{"formula": "a-TaSiYScON (16.2 at.% Ta, 12.6 at.% Si, 5.4 at.% Y, 1.8 at.% Sc, 39.7 at.% O and 24.4 at.% N)", "xc": "an ML model of a learned potential", "density [g/cm³]": 5.86}
{"formula": "a-SiSrON (30.7 at.% Si, 8.2 at.% Sr, 44 at.% O and 17.1 at.% N)", "xc": "an ML model of a learned potential", "density [g/cm³]": 3.01}
{"formula": "a-Ge–Te–Se (26 at.% Ge, 21 at.% Te and 53 at.% Se)", "xc": "an ML model of a learned potential", "density [g/cm³]": 4.33}
{"formula": "amorphous Si70La26Sr4 oxynitride with 34% N", "xc": "an ML model of a learned potential", "density [g/cm³]": 3.89}
{"formula": "a-Ga–Si–As–Sb–S (12 at.% Ga, 33 at.% Si, 10 at.% As, 23 at.% Sb and 22 at.% S)", "xc": "an ML model of a learned potential", "density [g/cm³]": 4.16}
{"formula": "amorphous Ge22Si19Sb5Te21Se33", "xc": "an ML model of a learned potential", "density [g/cm³]": 4.25}
{"formula": "amorphous aluminum tantalum silicon oxide (Ta/(Al+Ta+Si) = 0.3, Si/(Al+Ta+Si) = 0.06)", "xc": "an ML model of a learned potential", "density [g/cm³]": 4.65}
{"formula": "amorphous Ge50As13Si15Se22", "xc": "an ML model of a learned potential", "density [g/cm³]": 4.48}